Calculated results with some random noise added

Q: What does approximate HSE give for the Ta-N pair (Ta_Hf–N_i) in monoclinic hafnia (remark: Ta_Hf–N_i can rearrange into a lower defect; N_i can rearrange into a lower defect)?
A: The binding energy (positive if they attract) (Ta_Hf(+1) + N_i(+1) → Ta_Hf–N_i(+2)) is -0.54 eV.